- YSc8S12 in I4mm: ML-GGA-PBEsol volume per atom 19.7 Å^3/atom